Machine-learning estimates, not calculations

P-3m1 HfTe2(0001)/P-31m Ta2N(0001); surrogate r2SCAN+rVV10; work of separation (WoS) 1.63 J m⁻²
P63/mmc Cd(10-11)/Fm-3m LiF(100); surrogate r2SCAN+rVV10 (remark: this method failed a lab check: work of separation); work of separation (WoS) 0.31 J m⁻²
P63mc CdSe(11-20)/P2/c GdTaO4(010); surrogate r2SCAN+rVV10; work of separation (WoS) 0.59 J m⁻²
Pnma PtGe(101)/P4/mmm NbIr(110); surrogate r2SCAN+rVV10; work of separation (WoS) 3.97 J m⁻²
I4/m Hf5Te4(100)/Cmcm YSi(010); surrogate r2SCAN+rVV10; work of separation (WoS) 0.74 J m⁻²
R-3m Bi(01-12) on Fm-3m ScS(100); surrogate r2SCAN+rVV10; work of separation (WoS) 0.76 J m⁻²
P-4m2 Ga2AsP(001) [zincblende (100)]/Fm-3m Na2S(111); surrogate r2SCAN+rVV10; work of separation (WoS) 0.66 J m⁻²
P-3m1 Ni2In3(10-10)/P3121 BeF2(10-11); surrogate r2SCAN+rVV10 (remark: this method failed a lab check: work of separation); work of separation (WoS) 0.53 J m⁻²